- Ti2SiO6 in C2/c, Ti and Si on each other's sites, charge: 0: ML-r2SCAN meta-GGA defect formation energy E$_{form}$ of a closely spaced antisite pair 0.94 eV
- YHgPb in P63mc, Hg and Pb on each other's sites, charge: 0: ML-r2SCAN meta-GGA defect formation energy E$_{form}$ of a closely spaced antisite pair 0.25 eV